* orthorhombic Ni₂GaAlS₅ (001) surface (space group #51), from the bulk band edges: ML-r2SCAN meta-GGA E_vac − E_VBM 5.88 eV
* Sc3Zr2NbN6 (space group C2/m), (010) surface: ML-r2SCAN meta-GGA E_surf 1.58 J/m2
* hexagonal Ti₃SnC₂ (101̄0) surface (space group #194): ML-r2SCAN meta-GGA r²SCAN adsorption energy of F -1.90 eV
* amorphous Si63Au37 oxynitride with 25% N: ML-r²SCAN+rVV10 (remark: a learned potential made the glass) dens. 4.94 g/cm³